Estimates, from a fitted model

For each compound: ML-estimated thermal conductivity [W/mK]; ML-estimated Debye temperature [K]; ML-estimated polycrystalline bulk modulus [GPa]
CoSnY (F-43m, no. 216): 3.0 313 93
KEu(SO4)2: 3.2 336 50
Br3KNaTl: 0.44 139 15.0
Ba4TmB3O10: 1.6 339 77
GaGeRh: 9 337 145
HfRhSb: 10 297 146
Zr0.87Hf0.13CoSb: 12 383 135
CrTa2Te4: 1.5 183 57
Cs2Ge2NiPr2Se9: 0.55 174 25.3
Ba0.5Eu0.001H2.5: 2.6 270 20.9
CsPdF4: 1.2 193 28.1
Fe2Ge3O12Zn3: 5.1 548 164
NCl5: 1.3 162 7.8
AsK3Te4: 0.79 131 13.7
I7RbTb2: 0.44 106 12.4
As4V: 4.1 314 77
CeCo12Mn4: 14 385 149
Ba0.04Sr0.96Zn2Sb2: 1.9 215 47.8
Al12K2Se19: 1.3 227 28.8
As8Mg4SnSr6: 1.2 276 45.4
BiCa2Sb2: 10 201 42.1
Li2ErScF8: 3.8 418 78
HoMo6Se8: 1.4 260 80
Pt4S9Br8: 2.9 148 17.0
LaNdO3: 2.2 381 132
Ga3PbSi: 15 210 57
HfSbY: 11 232 85
BiCsLi: 0.8 133 16.8
Ce2O15Os5Rb4: 2.8 339 132
Mn3S6Si2: 2.9 287 42.8
Tm2Ge2Se7: 1.2 205 41.9
K2Se2Te: 0.9 177 18.1